Calculated results with some random noise added

approximate DFT-HSE06 predicts that Zn on the Ga site next to Zn on the Ga site in CuAu-I ordered InGaAs2 (ordered alloy phase) has a pairing energy for Zn_Ga^{-1} + Zn_Ga^{-1} ⇌ (Zn_Ga-Zn_Ga)^{-2} (energy released on pairing) of -0.22 eV. approximate DFT-HSE06 gives N on the O site in theta-aluminium oxide an ε(+1/0) − Ev of 1.81 eV. approximate DFT-HSE06 predicts that Al on the Ge site next to Y on the Ge site in α-quartz germanium oxide in P3121 (remark: Al_Ge–Y_Ge can rearrange into a lower defect; the host may rearrange around Al_Ge–Y_Ge(+2)) has an ε(+2/0) − Ev of 0.12 eV. approximate DFT-HSE06 predicts that Ca on the Hf site next to Sn on the Hf site in monoclinic hafnium dioxide (remark: some electrons of Ca_Hf–Sn_Hf(-4) may be the host's own) has an ε(-2/-4) − Ev of 4.54 eV. approximate DFT-HSE06 predicts that Sn on the Ga site next to an O vacancy in monoclinic indium gallium zinc oxide in P2/m (ordered alloy phase) has a pairing energy for Sn_Ga^{+1} + V_O^{0} ⇌ (Sn_Ga-V_O)^{+1} (energy released on pairing) of 1.01 eV. approximate DFT-HSE06 predicts that In on the Ga site next to Se on the As site in zincblende gallium monoarsenide in F-43m has a pairing energy for neutral pair from neutral constituents (energy released on pairing) of 0.02 eV. approximate DFT-HSE06 predicts that P on the S site next to a S vacancy in 2H-molybdenum(IV) sulfide in P63/mmc has a pairing energy for P_S^{-1} + V_S^{0} + h⁺ ⇌ (P_S-V_S)^{0} (energy released on pairing) of 0.17 eV. approximate DFT-HSE06 gives Be on the Si site next to O in an interstitial position in 4H-carborundum (remark: Be_Si–O_i can rearrange into a lower defect) a pairing energy for Be_Si^{-1} + O_i^{+1} ⇌ (Be_Si-O_i)^{0} (energy released on pairing) of 2.44 eV. approximate DFT-HSE06 predicts that Y on the Ca site next to a F vacancy in cubic calcium difluoride has an ε(0/-1) − Ev of 9.44 eV. approximate DFT-HSE06 gives Al on the Y site next to Ca on the Y site in cubic yttrium(III) oxide a pairing energy for Al_Y^{+1} + Ca_Y^{-1} ⇌ (Al_Y-Ca_Y)^{0} (energy released on pairing) of 0.59 eV. approximate DFT-HSE06 gives Si on the In site next to Zr on the In site in bixbyite indium sesquioxide in Ia-3 a pairing energy for Fermi level at the host's own trapped hole's level (energy released on pairing) of 0.27 eV. approximate DFT-HSE06 gives Mn on the Ga site next to Sc on the Ga site in α-gallium mononitride an ε(0/-1) − Ev of 1.74 eV. approximate DFT-HSE06 predicts that substitutional In next to a Si vacancy in c-elemental silicon has an ε(+1/0) − Ev of 0.91 eV. approximate DFT-HSE06 predicts that Ge hopping between interstitial positions in zincblende zinc(II) sulfide (q = +2) (remark: The lowest form's or the saddle's largest moves, in the smaller cell and then in HSE06, add up to over 0.8 Å, so HSE06's value is less sure) has a 3D migration energy barrier Em of 0.89 eV. approximate DFT-HSE06 gives Ge on the Si site next to an O vacancy in low quartz (silicon(IV) oxide) (remark: Ge_Si–v_O(+2) may not be converged) an ε(+2/0) − Ev of 1.96 eV. approximate DFT-HSE06 predicts that S on the N site next to Ti on the Al site in wurtzite aluminium nitride in P63mc (remark: at or just beyond a band edge in HSE06) has an Ec − ε(0/-1) of 0.65 eV.